Crystal; Space group; System; Theory; Remark; Result
monoclinic Sr₃Hf₂S₇; C2/m, no. 12; -; ML-r²SCAN+rVV10; -; formation energy per atom -2.16 eV per atom
Ba2MgS3; Pnma; -; ML-DFT-r2SCAN; -; formation energy per atom -2.18 eV per atom
AlAs/Al0.5Ga0.5As0.75Sb0.25 on GaP0.625Sb0.375(001); -; -; ML-HSE06 + SOC; this method failed a lab check; conduction-band edge of Al₀.₅Ga₀.₅As₀.₇₅Sb₀.₂₅ above that of AlAs 0.28 eV
amorphous Te53Ta47 oxide; -; -; ML-DFT-HSE06; a learned potential made the glass; estimated band gap including tail states 3.80 eV
(010)-oriented monoclinic Y₂Ge₂O₇ surface; C2/m, no. 12; from the bulk band edges; ML-DFT-r2SCAN; -; VBM depth below vacuum 6.09 eV
cubic Sr₂HfSnO₆; Fm-3m, no. 225; -; ML-DFT-HSE06; -; ε∞ 3.74
a-Ag₃₉Zn₃₃Ge₁₈Te₁₀; -; -; ML-r²SCAN with HSE06's shift; "a learned potential made the glass; this method failed a lab check"; estimated Tauc bandgap Eg 1.23 eV
orthorhombic Sr₂La₅Th₅O₁₈I₃; Cmcm, no. 63; -; ML-DFT-r2SCAN; -; K0 59 GPa
orthorhombic Sr₂ScInTe₅; Cmc2₁, no. 36; -; ML-r²SCAN+rVV10; -; effective mass of electrons 0.47 mₑ
In0.75Al0.25As0.9375P0.0625/Zn0.375Mg0.625Se0.875Te0.125 on InP(001); -; -; ML-HSE06 + SOC; this method failed a lab check; conduction-band edge of Zn₀.₃₇₅Mg₀.₆₂₅Se₀.₈₇₅Te₀.₁₂₅ above that of In₀.₇₅Al₀.₂₅As₀.₉₃₇₅P₀.₀₆₂₅ 0.64 eV
orthorhombic ScTaO₄; Pnc2, no. 30; magnesium substituting for scandium; ML-r²SCAN with HSE06 band edges; further charges may be stable; (0/-1) defect level above the top of the valence band 1.03 eV
Sr(OH)Br; Pnma; (100) surface, from the bulk band edges; ML-DFT-r2SCAN; -; VBM depth below vacuum 6.65 eV